A fitted model's guesses for materials that may not exist

Task: estimate the ML-r2SCAN with HSE06 band edges result for Zr-site Sc (Sc_{Zr}) in Hf3ZrO8 [P1] (remark: further charges may be stable).
Answer: ε(0/-) − E_v 0.85 eV

Q: What does ML-r2SCAN+rVV10 with HSE06 band edges give for Te-site S (S_{Te}) in Tb2CdTe4 [Fd-3m] (remark: further charges may be stable; 4f levels left out)?
A: The ε(0/-) − E_v is 1.43 eV.

Task: estimate the ML-HSE06 result for a missing S atom (v_{S}) in Rb3LiCe2ZrS8 [C2/c] (remark: further charges may be stable).
Answer: ε(0/-) − E_v 2.26 eV

Task: estimate the ML-HSE06 result for N-site Cu (Cu_{N}) in BaMg3SiN4 [I41/a] (remark: further charges may be stable).
Answer: ε(0/-) − E_v 2.37 eV